ML estimates (not simulated directly).

| formula | space group | theory | ħω_p [eV] |
|---|---|---|---|
| Hf2Zr6CrMoC6 | P2/m | ML-r2SCAN meta-GGA | 2.41 |
| monoclinic Pt8MgBi2 | C2/m, #12 | ML-r2SCAN meta-GGA | 3.14 |
| hexagonal Y4N2BiTe | P-6m2, #187 | ML-r2SCAN meta-GGA | 3.56 |
| orthorhombic NbPdAu | Pnma, #62 | ML-r2SCAN meta-GGA | 4.28 |
| triclinic Ag3Zn3Ga | P-1, #2 | ML-r2SCAN meta-GGA | 6.79 |
| La3Co2Ga3 | Cmcm | ML-r2SCAN meta-GGA | 1.89 |
| monoclinic TaCu5Ag4 | Pm, #6 | ML-r2SCAN meta-GGA | 4.76 |
| orthorhombic YBa | Pbcm, #57 | ML-r2SCAN meta-GGA | 1.27 |